NiC6N2H4Br2 in Pmc21 by ML-r2SCAN+rVV10 -> effective mass of holes 1.82 mₑ
Fe2Sb2BrClO4 in P213 by ML-r2SCAN+U -> effective mass of holes 20.2 mₑ
orthorhombic Ca10ZrZn3W3N16 in Pbam, no. 55 by ML-r²SCAN (remark: without LO-TO splitting) -> maximum zone-center phonon frequency (no LO-TO splitting) 919 1/cm
a-Co50Al23C27 by ML-r²SCAN (remark: a learned potential made the glass; the modulus is about 15% above a fully relaxed glass's) -> elastic modulus 174 GPa
single-layer antimonene/Os(0001) interface by ML-r2SCAN+rVV10 -> energy per unit area to separate the interface into unrelaxed slabs 1.84 J m-2
monoclinic Ru6GaZn in C2/m, no. 12 by ML-r²SCAN -> Drude plasma frequency 3.67 eV
monoclinic Cu2Al2Se3S in C2, no. 5 by ML-r²SCAN -> electronic contribution to the dielectric constant 6.67
trigonal BaMg5Sb4 in P-3m1, no. 164, point defect La_Ba, defect formation energy minimized over growth conditions by ML-r2SCAN+rVV10 with HSE06 band edges (remark: further charges may be stable) -> formation energy ΔEf with the Fermi level at the center of the bandgap -0.35 eV